ML-r2SCAN predicts that tetragonal I1 Pt1 Se1 (P4_2/mmc) has a shear modulus G of 16.9 GPa.